These calculated values have been blurred a little, so none is exact

formula & symmetry & system & theory & remark & result \\
\hline
beta-Ga2O3 & C2/m & S on O's site next to Zr on Ga's site & approximate HSE & - & trap level E$_{t}$ − E$_{v}$ (+/3+) 0.71 eV \\
4H-SiC & P63mc & interstitial N next to interstitial N & approximate HSE & the host may rearrange around N_i–N_i(+2) & trap level E$_{t}$ − E$_{v}$ (0/2+) 1.29 eV \\